Estimates for ideal, clean interfaces

Formula	Functional	Remark	Work of separation [J/m²]
Pmmn CuTe(001) grown on P63/mmc ZrNi3(10-10)	ML-estimated r2SCAN+rVV10	-	1.59
Pm-3m YPd3(110) grown on R-3 Ba2BiSbO6(01-12)	ML-estimated r2SCAN+rVV10	this method failed a lab check: work of separation	1.66
Pnma CaTiO3(100) grown on R3c BiAlO3(11-20)	ML-estimated r2SCAN+rVV10	-	2.76
I41md TaAs(103) grown on Fm-3m Rb2Se(110)	ML-estimated r2SCAN+rVV10	this method failed a lab check: work of separation	0.68
Cmce CoGe2(110) grown on P-6m2 TaN(10-11)	ML-estimated r2SCAN+rVV10	-	3.84
Pm-3m MgPd(100) grown on C2/m Ti8Se3(20-1)	ML-estimated r2SCAN+rVV10	-	4
Fm-3m HfB12(110) on Pm-3m SrMg(110)	ML-estimated r2SCAN+rVV10	-	2.91
I4/mcm Mo5Ge3(100) grown on Pnma NiSi(001)	ML-estimated r2SCAN+rVV10	-	2.95
Na(110)/LaOCl(001) interface	ML-estimated r2SCAN+rVV10	this method failed a lab check: a work of adhesion's change between two substrates	0.3
Im-3m Li(100) grown on P42/mnm TiO2(110)	ML-estimated r2SCAN+rVV10	this method failed a lab check: work of separation	2.16
P-3m1 MgI2(0001) grown on Fm-3m MgO(100)	ML-estimated r2SCAN+rVV10	-	0.25
Zn(0001) on LaAlO3(10−14) (rhombohedral perovskite structure)	ML-estimated r2SCAN+rVV10	this method failed a lab check: a work of adhesion's change between two substrates	0.81